Values estimated by a neural network for known or invented materials (not simulated directly):

At the ML model of a dielectric-dependent hybrid with spin–orbit coupling level, LaInO3/BiAl0.25Sc0.75O3 on SrZrO3(001) (remark: this method failed a lab check) shows an Ec(second layer) - Ec(first layer) of -0.9 eV.
According to an ML model of a dielectric-dependent hybrid with spin–orbit coupling, the β-Al0.5In0.25Ga1.25O3/β-(Al0.25Ga0.75)2O3 heterojunction, pseudomorphic on β-In0.25Ga1.75O3(−201) (remark: this method failed a lab check) has an Ec(second layer) - Ec(first layer) of 0.0 eV.
At the ML model of a dielectric-dependent hybrid with spin–orbit coupling level, KNb0.75Sb0.25O3/BiSc0.25In0.75O3 on LaInO3(001) (remark: this method failed a lab check) shows an Ec(second layer) - Ec(first layer) of 1.3 eV.
According to an ML model of a dielectric-dependent hybrid with spin–orbit coupling, the Sr0.5Pb0.5Hf0.25Sn0.75O3/BaSnO3 heterojunction, pseudomorphic on Ba0.5Sr0.5TiO3(001) (remark: this method failed a lab check) has an Ec(second layer) - Ec(first layer) of -1.8 eV.
At the ML model of a dielectric-dependent hybrid with spin–orbit coupling level, the BaSnO3/KTa0.25Nb0.75O3 heterojunction, pseudomorphic on KNbO3(001) (remark: this method failed a lab check) shows an Ec(second layer) - Ec(first layer) of -0.2 eV.
At the ML model of a dielectric-dependent hybrid with spin–orbit coupling level, the β-AlGaO3/β-Ga2O3 heterojunction, pseudomorphic on β-Al0.5Ga1.5O3(001) (remark: this method failed a lab check) shows an Ec(second layer) - Ec(first layer) of -0.9 eV.
According to an ML model of a dielectric-dependent hybrid with spin–orbit coupling, the La0.5Y0.5Al0.5Ga0.5O3/CaSnO3 heterojunction, pseudomorphic on AgTaO3(001) (remark: this method failed a lab check) has an Ec(second layer) - Ec(first layer) of -2.3 eV.
At the ML model of a dielectric-dependent hybrid with spin–orbit coupling level, LaAl0.75Y0.25O3/KTaO3 on SrTiO3(001) (remark: this method failed a lab check) shows an Ec(second layer) - Ec(first layer) of -2.7 eV.
At the ML model of a dielectric-dependent hybrid with spin–orbit coupling level, the β-(In0.125Ga0.875)2O3/β-Bi1.25In0.25Sc0.5O3 heterojunction, pseudomorphic on β-Al0.25In0.25Ga1.5O3(010) (remark: this method failed a lab check) shows an Ec(second layer) - Ec(first layer) of -0.2 eV.
At the ML model of a dielectric-dependent hybrid with spin–orbit coupling level, the β-(Al0.375Ga0.625)2O3/β-(Al0.625Ga0.375)2O3 heterojunction, pseudomorphic on β-Al1.5In0.5O3(−201) (remark: this method failed a lab check) shows an Ec(second layer) - Ec(first layer) of 0.5 eV.
According to an ML model of a dielectric-dependent hybrid with spin–orbit coupling, KTaO3/CaZr0.5Ti0.5O3 on Ba0.5Pb0.5SnO3(001) (remark: this method failed a lab check) has an Ec(second layer) - Ec(first layer) of 0.7 eV.
At the ML model of a dielectric-dependent hybrid with spin–orbit coupling level, β-Al0.75In0.5Ga0.75O3/β-AlGaO3 on β-Al0.5Ga1.5O3(010) (remark: this method failed a lab check) shows an Ec(second layer) - Ec(first layer) of 1.2 eV.